β-Al1.25In0.5Ga0.25O3/β-(Al0.375Ga0.625)2O3, strained to β-Al0.5Ga1.5O3 (−201) was studied in an ML model of a dielectric-dependent hybrid with spin–orbit coupling (remark: this method failed a lab check), where its CBO (second layer relative to the first layer) equals 0.02 eV.
Within ML-r2SCAN+rVV10, amorphous Zn70W20Te10 oxide (remark: a learned potential made the glass) is found to have an energy of formation ΔEf of -1.78 eV atom⁻¹.
a Fm-3m ScSb(100)/Fm-3m Li3Sb(110) Schottky contact, lattice match 3 was studied in ML-r2SCAN+rVV10 with HSE06 band edges (remark: this method failed a lab check), where its electron injection barrier equals 0.64 eV.
Al0.375Ga0.625As0.6875Sb0.3125/Si, strained to Ge (110) was studied in ML-HSE06 with spin–orbit coupling (remark: this method failed a lab check), where its VBO (first layer relative to the second layer) equals 0.38 eV.
Within ML-r2SCAN meta-GGA, Ag2AuTe3 in Immm is found to have a formation energy of -0.04 eV atom⁻¹.
V/Li site exchange in Li2VHO2 in P-3m1 (charge: 0) was studied in ML-r2SCAN meta-GGA, where its antisite pair formation energy (nearby sites) equals 2.78 eV.
BeGeN2 in Pna21 was studied in ML-r2SCAN meta-GGA, where its κL (avg., isotopically pure, 300 K, r2SCAN-BTE) equals 79 W m-1 K-1.
A (107)-oriented surface of Al6Co8TeP2C4 in I4/mmm was studied in ML-RPBE, where its DFT (RPBE) adsorption energy for O* equals -0.70 eV.
barium magnesium tungstate in Fm-3m was studied in ML-r2SCAN meta-GGA, where its ε∞ equals 4.22.
Tm4Sn2CS8 in I-4m2 was studied in ML-HSE06+D3 (remark: 4f levels left out), where its predicted bandgap energy equals 1.59 eV.
a stack with a mixed oxide of dysprosium (50%) and indium (50%) between amorphous SiO2 and amorphous HfO2 was studied in ML-r2SCAN meta-GGA (remark: a learned potential made the glass; this method failed a lab check; the HfO2 is largely crystalline), where its gate threshold voltage shift equals -0.249 V.
Within ML-r2SCAN meta-GGA, Y2IrGe2 in P4/mbm is found to have a formation energy of -0.95 eV atom⁻¹.
Within ML-r2SCAN+rVV10 with HSE06 band edges, orthorhombic perovskite-type LaInO3(100) with a CuPd(110) overlayer is found to have an electron injection barrier of 1.91 eV.
ScGaHfO5 in P-1 was studied in ML-r2SCAN meta-GGA, where its formation energy equals -3.25 eV atom⁻¹.
Within ML-r2SCAN meta-GGA, MgCrSi12O28 in Cmcm is found to have a CBM effective mass of 20.6 m₀.
Within ML-PBEsol with spin–orbit coupling, ZrPd9Bi2 in Ibam is found to have a ρ(300 K) of 36.3 micro-ohm cm.